Estimates for ideal, clean interfaces

- Heusler Co2MnGe(110) deposited on rhombohedral Pd20Te7(01-12): surrogate r2SCAN+rVV10 work of separation 2.89 J/m²
- cubic Ca(100) deposited on perovskite Ti3AlC(100): surrogate r2SCAN+rVV10 work of separation 1.55 J/m²
- CsCl-type YbIn(111) deposited on SiC(110) [F-43m]: surrogate r2SCAN+rVV10 (remark: this method failed a lab check: work of separation) work of separation 2.37 J/m²
- B2 VTc(110) deposited on rhombohedral GaF3(01-12): surrogate r2SCAN+rVV10 (remark: this method failed a lab check: work of separation) work of separation 1.31 J/m²
- P63/mmc Hf(0001) on I-42d CdSiAs2(110): surrogate r2SCAN+rVV10 (remark: this method failed a lab check: work of separation) work of separation 2.72 J/m²
- Na(110) on a lithium niobate-structured LiTaO3(10−10) substrate: surrogate r2SCAN+rVV10 (remark: this method failed a lab check: a work of adhesion's change between two substrates) work of separation 0.77 J/m²
- cubic HfRu(110) deposited on fluorite ThO2(110): surrogate r2SCAN+rVV10 (remark: this method failed a lab check: work of separation) work of separation 1.57 J/m²
- rhombohedral RbHoO2(0001) deposited on InSe(0001) [P-6m2]: surrogate r2SCAN+rVV10 work of separation 0.28 J/m²
- NiAs-type RhTe(10-10) deposited on cubic SrTiO3(110): surrogate r2SCAN+rVV10 (remark: this method failed a lab check: work of separation) work of separation 0.55 J/m²
- trigonal NiTe2(0001) deposited on tetragonal TlInSe2(110): surrogate r2SCAN+rVV10 (remark: this method failed a lab check: work of separation) work of separation 0.36 J/m²
- fcc Cu(100) deposited on rhombohedral NaLuS2(0001): surrogate r2SCAN+rVV10 (remark: this method failed a lab check: work of separation) work of separation 0.49 J/m²
- P63/mmc Zr2InN(0001) on Pm-3m TbMg(100): surrogate r2SCAN+rVV10 work of separation 2.77 J/m²
- rhombohedral NaInSe2(10-14) deposited on orthorhombic ZnSb(100): surrogate r2SCAN+rVV10 work of separation 0.29 J/m²
- cubic CuBr(110) deposited on orthorhombic Na2PtO2(001): surrogate r2SCAN+rVV10 work of separation 0.4 J/m²
- I4/m Ba2CaWO6(001) on I4mm Pb2ZrTiO6(110) [perovskite (100)]: surrogate r2SCAN+rVV10 work of separation 2.83 J/m²
- delafossite PtCoO2(0001) deposited on orthorhombic BaSiN2(010): surrogate r2SCAN+rVV10 (remark: this method failed a lab check: work of separation) work of separation 2.1 J/m²
- B2 ErMg(100) deposited on tetragonal WSi2(001): surrogate r2SCAN+rVV10 work of separation 3.86 J/m²
- hexagonal Sm(0001) deposited on hexagonal NbAu2(11-20): surrogate r2SCAN+rVV10 work of separation 3.38 J/m²
- Fm-3m HfN(100) on I-43d Cu15Si4(100): surrogate r2SCAN+rVV10 work of separation 2.48 J/m²
- orthorhombic CaTiO3(010) deposited on tetragonal Ga2AsP(112) [zincblende (110)]: surrogate r2SCAN+rVV10 work of separation 0.54 J/m²
- tetragonal CuInSe2(110) deposited on rhombohedral KTbS2(10-14): surrogate r2SCAN+rVV10 work of separation 0.5 J/m²
- cubic TmAu(100) deposited on orthorhombic BaTiO3(100): surrogate r2SCAN+rVV10 (remark: this method failed a lab check: work of separation) work of separation 2.83 J/m²
- Pn-3m Ag2O(110) on P41212 SiO2(100): surrogate r2SCAN+rVV10 work of separation 2.76 J/m²
- tetragonal CaMoO4(001) deposited on tetragonal NiSi3P4(100): surrogate r2SCAN+rVV10 work of separation 0.38 J/m²
- hexagonal AuSn(0001) deposited on hexagonal BaAg5(0001): surrogate r2SCAN+rVV10 work of separation 1.99 J/m²
- I41md NbAs(101) on Fm-3m Mg2Sn(110): surrogate r2SCAN+rVV10 (remark: this method failed a lab check: work of separation) work of separation 1.66 J/m²
- CrB-type NiB(110) deposited on tetragonal W5Si3(100): surrogate r2SCAN+rVV10 work of separation 3.4 J/m²
- Mg(0001) on a rhombohedral perovskite-structured LaAlO3(10−14) substrate: surrogate r2SCAN+rVV10 (remark: this method failed a lab check: a work of adhesion's change between two substrates) work of separation 0.98 J/m²
- rock-salt HoS(100) deposited on hexagonal WS2(0001): surrogate r2SCAN+rVV10 (remark: this method failed a lab check: work of separation) work of separation 0.8 J/m²
- cubic ScAl3(110) deposited on tetragonal Ta5Si3(110): surrogate r2SCAN+rVV10 work of separation 3.36 J/m²
- orthorhombic NiGe(001) deposited on bcc Na(110): surrogate r2SCAN+rVV10 work of separation 1.33 J/m²
- P63/mmc AgCoO2(10-10) on P42/mnm MnO2(110): surrogate r2SCAN+rVV10 work of separation 0.93 J/m²